Calculated results with some random noise added

In2O3 (space group Ia-3), interstitial B diffusion, bixbyite, charge +3
functional: approximate HSE06
hopping barrier for long-range diffusion (in all three dimensions): 1.8 eV

SiGe, interstitial Au atoms, q = -1, ordered zinc-blende
functional: approximate HSE06
long-range migration barrier (in all three dimensions): 0.32 eV